Surrogate-model predictions

crystal  case  theory  association energy for (In_Hf-N_O)• formed from In_Hf′ + N_O•• (positive means attraction) [eV]
ferroelectric orthorhombic hafnium oxide  In–N defect pair (In_Hf–N_O)  ML-estimated HSE06 hybrid DFT  0.75